PbO(001)/CuZn(110) interface | ML-r2SCAN+rVV10 (remark: this method failed a lab check) | work of separation (WoS) 0.53 J m-2
triclinic ZrFe₆Al₆ (space group No. 1), neutral point defect V_Zr, Zr-rich chemical potentials | ML-DFT (r2SCAN) | formation enthalpy 3.40 eV
Al₃Au on top of a-HfO₂, with 7 interfacial O atoms per nm² | ML-DFT (r2SCAN) (remark: a learned potential made the glass) | work of separation W_sep without relaxation 3.45 J m-2
Zn(0001)/ZrNCl monolayer | ML-r2SCAN+rVV10 with HSE06 band edges (remark: this method failed a lab check) | electron injection barrier 0.20 eV
orthorhombic Na₂TiO₃ (space group No. 36) | ML-DFT (r2SCAN) | predicted electronic band gap 4.53 eV
cubic ordered Ga₀.₆₂₅Al₀.₃₇₅ (space group No. 215) | ML-DFT (r2SCAN) | electrical resistivity at 300 K 8.0 μΩ·cm
Tl3Sc2SbS6 (space group C2/m), (20-1) surface | ML-r2SCAN+rVV10 | surface formation energy 0.37 J m-2
Mg2CdAl (space group P63/mmc), (0001) surface | ML-RPBE | ΔE_C (RPBE) 3.47 eV
Y2Ag (space group I4/mmm) | ML-DFT (r2SCAN) | plasma energy 3.36 eV
orthorhombic Hf₃Ir₄As₄(001) (space group No. 71) | ML-DFT (r2SCAN) | work function 4.47 eV
orthorhombic ScAl₂N₃(100) (space group No. 43), from the bulk band edges | ML-DFT (r2SCAN) | ionization energy 5.04 eV
Cu host with Sb solute at T = 750 K | ML-DFT (r2SCAN) | ΔG_seg at grain boundaries -0.71 eV
orthorhombic Pd₆Ag₃Sb (space group No. 35) | ML-DFT (r2SCAN) | predicted electronic band gap 0.00 eV
rhombohedral Al₂Ti₅As₃ (space group No. 166) | ML-DFT (r2SCAN) | electrical resistivity at 300 K 52 μΩ·cm
monoclinic Na₂Ac₂B₂TeO₁₀(010) (space group No. 14) | ML-DFT (r2SCAN) | ionization energy 5.39 eV
amorphous S-Ge-As (22 at.% Ge and 15 at.% As, balance S) | ML-hybrid DFT (HSE06) (remark: a learned potential made the glass) | predicted electronic gap not counting tail states 2.97 eV
cubic Cr₃RhN (space group No. 221) | ML-DFT (r2SCAN) (remark: without LO-TO splitting) | ω_max(Γ) 614 1/cm
double-layer BaAs₂Se₄ | ML-r2SCAN+rVV10 (remark: this method failed a lab check) | interlayer separation energy 0.316 J m-2
Au3Zr on amorphous Al2O3 | ML-DFT (r2SCAN) (remark: a learned potential made the glass; this method failed a lab check) | gate electrode EWF 4.31 eV
monoclinic SrPdSn (space group No. 14) | ML-DFT (r2SCAN) | shear elastic modulus 19.5 GPa
monoclinic Rb₃Y₂AcSe₆ (space group No. 12) | ML-r2SCAN+rVV10 | predicted electronic band gap 2.52 eV
rhombohedral Ti₆MnFe₂Co₂Sb₆Ru (space group No. 160) | ML-DFT (r2SCAN) | plasma energy 1.44 eV
amorphous Si₀.₆₀₆C₀.₃₉₄:H (6 at.% H, mass density 2.376 g cm⁻³) | ML-DFT (r2SCAN) (remark: a learned potential made the glass) | static dielectric constant 13.5
triclinic C₁₄F₈N₆S₂ (space group No. 2) | ML-r2SCAN+rVV10 | effective mass (holes) 4.3 m_e
amorphous SiMgON (32.3 at.% Si, 2.8 at.% Mg, 59.7 at.% O and 5.2 at.% N) | ML-DFT (r2SCAN) (remark: a learned potential made the glass) | static dielectric constant 4.54
P4/nmm PrSF(001) on Fm-3m BaSe(100) | ML-r2SCAN+rVV10 with HSE06 band edges (remark: 4f levels left out) | ΔEv (PrSF relative to BaSe) -1.00 eV
SrZn12 (space group Ima2), (010) surface | ML-DFT (r2SCAN) | work function 3.87 eV
AlGaW3O12 (space group Pbcn), Pm on W's site | ML-DD-RSH-CAM (remark: further charges may be stable; 4f levels left out) | (0/-1) acceptor level above the valence band 4.26 eV
monoclinic Mg₂NbN₃ (space group No. 15), point defect Li_Mg, in the growth environment that most promotes this defect | ML-r2SCAN with HSE06 band edges (remark: further charges may be stable) | energy of defect formation with the Fermi level at the gap centre 0.96 eV
orthorhombic Y₈Ti₃Te₄Pd₁₀Se₁₅ (space group No. 70) | ML-hybrid DFT (HSE06) | predicted electronic band gap 0.61 eV
Zr-P-Cr-W glass (15 at.% P, 5 at.% Cr and 4 at.% W, balance Zr) | ML-DFT (r2SCAN) (remark: a learned potential made the glass; the modulus is about 15% above a fully relaxed glass's) | elastic modulus (E) 94 GPa
AlSb(001) contacted by TiGa₃ | ML-DFT (r2SCAN) | interfacial energy 1.12 J m-2